* trigonal MgMnTeO6 (P312), temp. 300 K: ML-r2SCAN+U thermal diffusivity due to phonons 5.1 mm²/s
* orthorhombic Sc4Cd5In6O20 (Cmcm), temp. 300 K: ML-DFT-r2SCAN thermal diffusivity due to phonons 2.20 mm²/s
* rhombohedral SmLaO3 (R3m), temp. 300 K: ML-DFT-r2SCAN thermal diffusivity due to phonons 3.22 mm²/s
* monoclinic RbVCl3 (C2/m), temp. 300 K: ML-r2SCAN+U+rVV10 thermal diffusivity due to phonons 0.61 mm²/s
* orthorhombic Li5NCl2 (Immm), temp. 300 K: ML-DFT-r2SCAN thermal diffusivity due to phonons 1.19 mm²/s
* Sr2YInSe5 (Cmc21), at 300 K: ML-r2SCAN+rVV10 thermal diffusivity due to phonons 0.99 mm²/s
* orthorhombic KTb2CuS4 (Cmcm), temp. 300 K: ML-r2SCAN+rVV10 thermal diffusivity due to phonons 1.85 mm²/s
* monoclinic Sr2GeS8O28 (P2_1/c), temp. 300 K: ML-DFT-r2SCAN thermal diffusivity due to phonons 0.39 mm²/s